RhAs deposited on H-terminated diamond (100) by ML-r2SCAN with HSE06 band edges (remark: this method failed a lab check) → n-SBH 4.9 eV
Nb3Sn on ZnO(000-1) by ML-r2SCAN with HSE06 band edges (remark: this method failed a lab check) → n-SBH 0.2 eV
ScPt deposited on Ge (100) by ML-r2SCAN with HSE06 band edges (remark: this method failed a lab check) → n-SBH 0.3 eV
YRh deposited on β-Ga2O3 (100) by ML-r2SCAN with HSE06 band edges (remark: this method failed a lab check) → n-SBH 0.1 eV
Ta3Sn deposited on Si (110) by ML-r2SCAN with HSE06 band edges (remark: this method failed a lab check) → n-SBH 0.4 eV
ScSb deposited on Ge (111) by ML-r2SCAN with HSE06 band edges (remark: this method failed a lab check) → n-SBH 0.3 eV
ZrB12 deposited on 4H-SiC (0001) by ML-r2SCAN with HSE06 band edges (remark: this method failed a lab check) → n-SBH 0.9 eV
ScCu deposited on ZnO (000-1) by ML-r2SCAN with HSE06 band edges (remark: this method failed a lab check) → n-SBH -0.2 eV
Ta2Ni on Si(111) by ML-r2SCAN with HSE06 band edges (remark: this method failed a lab check) → n-SBH 0.5 eV
CoSi2 deposited on ZnO (10-10) by ML-r2SCAN with HSE06 band edges (remark: this method failed a lab check) → n-SBH -0.2 eV
V3Ge on Cd2SeTe(001) by ML-r2SCAN with HSE06 band edges (remark: this method failed a lab check) → n-SBH 0.1 eV
ZrRu deposited on InGaAs2 (001) by ML-r2SCAN with HSE06 band edges (remark: this method failed a lab check) → n-SBH -0.2 eV